Neural-network predictions for materials that may not exist

(31-1) monoclinic Ta$_{6}$S surface; ML-r2SCAN meta-GGA; E$_{surf}$ 2.28 J/m^2